Rough figures, taken from calculations and perturbed at random

| Crystal | Case | Theory | Remark | Transition level (-2/0) above Ev [eV] |
|---|---|---|---|---|
| baddeleyite (zirconia) | Sc–F complex (Sc_Zr–Fᵢ) | approximate HSE | Sc_Zr–F_i(0) can rearrange into a lower defect; the host may rearrange around Sc_Zr–F_i(0); Sc_Zr–F_i can rearrange into a lower defect | 0.97 |